Values estimated by a neural network for real and hypothetical materials (not simulated directly)

Pb6InTe8 (space group R-3); ML-r2SCAN+rVV10; predicted band gap: 0.00 eV
CsLu(NH2)4 (space group C2/c); ML-HSE06; predicted band gap: 4.14 eV
orthorhombic Sr3Fe2O5 (space group Cmmm); ML-HSE06; electronic permittivity: 4.40
monoclinic CaOF(100) surface (space group C2/m), from the bulk band edges; ML-HSE06; ionization potential: 6.59 eV
LiF(001) (rock salt type) with an Os(0001) overlayer; ML-r2SCAN+rVV10 with HSE06 band edges; electron barrier: 6.63 eV
rhombohedral Rb3CrCl6 (space group R-3c), T = 300 K; ML-r2SCAN+U+rVV10; isotopically pure lattice thermal conductivity: 0.65 W/(m K)
cubic NaLaAgBi (space group F-43m); ML-r2SCAN+rVV10 (remark: without LO-TO splitting); highest zone-center phonon: 136 cm-1
amorphous Ni67B15Cu18; ML-r2SCAN (remark: a learned potential made the glass; the modulus is about 15% above a fully relaxed glass's); Young's modulus: 119 GPa
fcc copper, Hf as a dilute alloying solute; ML-r2SCAN; heat of solution from its element: 0.60 eV
monoclinic erbium orthoborate (space group C2/c); ML-r2SCANh (remark: 4f levels left out); predicted band gap: 7.26 eV
monoclinic Pd8Ti2In (space group C2/m); ML-r2SCAN; formation energy: -0.57 eV/atom
interface of In0.25Ga0.75As0.0625P0.9375 with In0.25Al0.625Ga0.125As0.375Sb0.625 (substrate: InP(001)); ML-HSE06+SOC (remark: this method failed a lab check); hole barrier from the first layer into the second: -0.48 eV